Estimated by a model fitted to DFT

Task: estimate the surrogate HSE06 result for a Ga atom occupying a Hf site next to Re in place of one Zr atom in Hf0.5Zr0.5O2 in hafnia's polar orthorhombic form, with Hf and Zr in alternate (001) planes (remark: shallow levels aren't counted).
Answer: transition level above valence band (+1/0) 3.02 eV

Q: What does ML-HSE06 give for B on C's site next to S on Si's site in 3C-SiC?
A: The pair binding energy for a Fermi level at mid-gap is 2.22 eV.

Task: estimate the ML-HSE06 result for a single Ga atom replacing Si next to the Al-on-Si substitution in zircon (ZrSiO4).
Answer: binding energy (attraction positive) for Al_Si(0) + Ga_Si(0) → Al_Si–Ga_Si(0) 0.57 eV

Task: estimate the ML-estimated HSE06 result for the nearest-neighbour pair of the Ni interstitial and a single H interstitial in wurtzite BeO (remark: shallow levels aren't counted).
Answer: E(0/-1) − E_VBM 6.19 eV

Q: What does ML-estimated HSE06 give for Ta on In's site next to interstitial H in cubic In2O3?
A: The binding energy (positive if they attract) (Fermi level at mid-gap) is -0.59 eV.

Task: estimate the surrogate HSE06 result for the F_As-Ti_Ga pair in zinc-blende GaAs.
Answer: binding energy for F_As(-2) + Ti_Ga(0) → F_As–Ti_Ga(-2) 0.93 eV

Q: What does ML-predicted HSE06 give for carbon on the silicon site next to manganese substituting for silicon in zinc-blende SiGe (an ordered alloy)?
A: The defect-pair binding energy for C_Si(0) + Mn_Si(+1) → C_Si–Mn_Si(+1) is 0.11 eV.

Task: estimate the ML-HSE06 result for one S atom in place of a host O atom with Al at a site normally held by Ge as its nearest neighbour in alpha-quartz GeO2 [P3121].
Answer: reaction energy gain for Al_Ge(0) + S_O(+1) → Al_Ge–S_O(+1) 2.09 eV

Q: What does surrogate HSE06 give for I on N's site next to a vacancy of B in bulk hexagonal BN (remark: shallow levels aren't counted)?
A: The transition level for +2/+1 relative to the VBM is 0.31 eV.

Task: estimate the ML-r2SCAN result for mobile interstitial W in charge state +2 in zinc-blende ZnTe.
Answer: migration barrier 1.19 eV

Task: estimate the estimated r2SCAN result for N migration by the interstitial mechanism in InP [F-43m] (zinc-blende, charge -1).
Answer: migration barrier 1.52 eV

Q: What does estimated HSE06 give for Ga on Si's site next to Se on Si's site in c-Si?
A: The binding energy with pair and constituents neutral is 1.89 eV.